Surrogate-model predictions

[ML-estimated r2SCAN+rVV10] Cu2CdSiTe4(110) on top of As2Se3(010): interfacial work of separation = 0.32 J m⁻²